ML-HSE06 + SOC predicts that In0.75Al0.25P/In0.8125Ga0.1875P on InP(001) (remark: this method failed a lab check) has a hole barrier from the first layer into the second of -0.11 eV.